Estimates for ideal, clean interfaces

| Formula | Method | Remark | Result |
|---|---|---|---|
| cubic ZnS (110) on rhombohedral RbNdO2 (10-14) | estimated r²SCAN+rVV10 | - | work of separation per unit area 0.61 J m-2 |
| tetragonal Zr9S2 (001) on cubic NaBr (100) | estimated r²SCAN+rVV10 | this method failed a lab check: work of separation | work of separation per unit area 0.61 J m-2 |
| cubic TbHg (100) on tetragonal Cu2WS4 (001) | estimated r²SCAN+rVV10 | this method failed a lab check: work of separation | work of separation per unit area 2.4 J m-2 |
| Na (110)/B-terminated CuAl2-structured Ta2B (001) stack | estimated r²SCAN+rVV10 | this method has passed no lab check, and failed one on pairs that react | interface separation energy 1.49 J m-2 |